ML-DFT (r2SCAN) predicts that intermetallic Sc3Pd2Zn7 [No. 166] has a colour CIELAB (L*) of 75.
ML-DFT (r2SCAN) predicts that intermetallic Cr3Au2Ga3 [No. 63] has a colour CIELAB (L*) of 78.
ML-DFT (r2SCAN) gives the lanthanum copper iron antimonide La2Cu3FeSb4 [No. 115] a colour CIELAB (L*) of 77.
ML-DFT (r2SCAN) predicts that intermetallic Ca4AuAg3 [No. 123] has a colour CIELAB (L*) of 82.
ML-DFT (r2SCAN) predicts that intermetallic ZrSc3 [No. 139] has a colour CIELAB (L*) of 78.
ML-DFT (r2SCAN) predicts that Sc3MgZn2 [P-3m1] has a colour CIELAB (L*) of 77.
ML-DFT (r2SCAN) predicts that CaPtAl4 [Cmcm] has a colour CIELAB (L*) of 82.
ML-DFT (r2SCAN) gives the nickel aluminum silicide Ni3Al2Si [No. 65] a colour CIELAB (L*) of 74.
ML-DFT (r2SCAN) predicts that intermetallic Ru5NbMo4 [No. 123] has a colour CIELAB (L*) of 84.
ML-DFT (r2SCAN) gives intermetallic Mg2InAl2 [No. 123] a colour CIELAB (L*) of 94.
ML-DFT (r2SCAN) gives intermetallic Er5Ga9Ru5Au6 [No. 79] a colour CIELAB (L*) of 77.
ML-DFT (r2SCAN) predicts that the titanium palladium telluride TiPd6Te [No. 123] has a colour CIELAB (L*) of 82.
ML-r²SCAN+rVV10 gives intermetallic CuSn2Bi3 [No. 100] a colour CIELAB (L*) of 89.
ML-DFT (r2SCAN) gives intermetallic NiPtSn [No. 194] a colour CIELAB (L*) of 76.
ML-DFT (r2SCAN) gives the yttrium vanadium phosphide YV2P2 [No. 139] a colour CIELAB (L*) of 76.
ML-DFT (r2SCAN) gives the niobium selenide NbSe [No. 109] a colour CIELAB (L*) of 74.
ML-r²SCAN+rVV10 gives Y3HfTi3Cu9P20 [No. 44] a colour CIELAB (L*) of 75.
ML-DFT (r2SCAN) predicts that Ca2YZnSe4 [P-3m1] has a colour CIELAB (L*) of 41.
ML-DFT (r2SCAN) predicts that Ag3Sb2O2 [No. 12] has a colour CIELAB (L*) of 69.
ML-DFT (r2SCAN) predicts that Cr8OAs4S3 [No. 166] has a colour CIELAB (L*) of 69.
ML-DFT (r2SCAN) gives the vanadium scandium silicide V2Sc4Si5 [No. 72] a colour CIELAB (L*) of 75.
ML-DFT (r2SCAN) gives intermetallic Zr6NbBi2 [No. 189] a colour CIELAB (L*) of 78.
ML-DFT (r2SCAN) gives intermetallic Mg6Zn5 [No. 12] a colour CIELAB (L*) of 93.
ML-DFT (r2SCAN) predicts that intermetallic CaAl7 [No. 225] has a colour CIELAB (L*) of 93.